Calculated results with some random noise added

crystal; symmetry; case; method; remark; result
β-Ga2O3; C2/m; Be_Ga-N_O pair; approximate HSE06; Be_Ga–N_O(+1) is lower with its parts further apart; association energy for Be_Ga(-1) + N_O(+2) → Be_Ga–N_O(+1) 1.37 eV
wurtzite GaN; -; Be_Ga-Mn_Ga complex; approximate HSE06; -; charge-conserving binding energy for Be_Ga(-1) + Mn_Ga(+2) → Be_Ga–Mn_Ga(+1) 0.97 eV
3C-SiC; -; nearest-neighbor pair of substitutional B on the Si sublattice and B replacing a C atom; approximate HSE06; -; transition level above valence band (-1/-2) 1.91 eV
wurtzite AlN; -; Y at a site normally held by Al as a nearest neighbour of a single N vacancy; approximate HSE06; -; association energy for Y_Al(0) + v_N(0) → Y_Al–v_N(0) 1.02 eV